A fitted model's guesses for real and hypothetical materials

Calculations on the Ni3B/ZnO (0001) interface with ML-r2SCAN with HSE06 band edges (remark: this method failed a lab check) yield an electron barrier of -0.06 eV.
Calculations on Ti2AlN on Ga2AsSb(110) with ML-r2SCAN with HSE06 band edges (remark: this method failed a lab check) yield an electron barrier of -0.02 eV.
Calculations on the ScPt3/AlGaN2 (10-10) interface with ML-r2SCAN with HSE06 band edges (remark: this method failed a lab check) yield an electron barrier of 2.04 eV.
With ML-r2SCAN with HSE06 band edges, we obtain for the ScCu/SiGe (110) interface (remark: this method failed a lab check) an electron barrier of 0.47 eV.
Calculations on the Co2Si/Si (111) interface, with Mg segregation with ML-r2SCAN with HSE06 band edges (remark: this method failed a lab check) yield an electron barrier of 0.45 eV.
Calculations on the ScH2/H-terminated diamond (100) interface with ML-r2SCAN with HSE06 band edges (remark: this method failed a lab check) yield an electron barrier of 4.69 eV.
With ML-r2SCAN with HSE06 band edges, we obtain for the YAu/InGaP2 (001) interface (remark: this method failed a lab check) an electron barrier of 0.48 eV.
With ML-r2SCAN with HSE06 band edges, we obtain for the LaC2/Ge (110) interface (remark: this method failed a lab check) an electron barrier of 0.52 eV.
With ML-r2SCAN with HSE06 band edges, we obtain for the YPt2/4H-SiC (000-1) interface (remark: this method failed a lab check) an electron barrier of 1.08 eV.
Calculations on the NbGa3/Ge (110) interface with ML-r2SCAN with HSE06 band edges (remark: this method failed a lab check) yield an electron barrier of 0.55 eV.
Calculations on the Cu2Sb/AlN (0001) interface with ML-r2SCAN with HSE06 band edges (remark: this method failed a lab check) yield an electron barrier of 2.13 eV.
Calculations on the VSi2/diamond (110) interface with ML-r2SCAN with HSE06 band edges (remark: this method failed a lab check) yield an electron barrier of 4.29 eV.
With ML-r2SCAN with HSE06 band edges, we obtain for the HfSn/GaN (0001) interface (remark: this method failed a lab check) an electron barrier of 0.43 eV.
With ML-r2SCAN with HSE06 band edges, we obtain for the CuAl/GaN (000-1) interface (remark: this method failed a lab check) an electron barrier of 0.79 eV.
Calculations on the Rh2Sn/Ga2AsSb (001) interface with ML-r2SCAN with HSE06 band edges (remark: this method failed a lab check) yield an electron barrier of 0.19 eV.
Calculations on the ZrNi3/Ga2AsP (001) interface with ML-r2SCAN with HSE06 band edges (remark: this method failed a lab check) yield an electron barrier of 0.95 eV.